B1 C1 Nd1 Se1 (space group Cmce), (100) surface; ML-r2SCAN+rVV10 (remark: 4f levels left out); E_vac − E_VBM 5.96 eV
Nb1 O4 Ta1 (space group I4_1/a); ML-r2SCAN; electron effective mass m* 1.71 m_0
film of Mo on diamond(110); ML-r2SCAN with HSE06 band edges (remark: this method failed a lab check); n-type Schottky barrier 4.34 eV
Ga4HfO8 (space group F-43m), (111) surface; ML-r2SCAN; E_vac − E_VBM 7.21 eV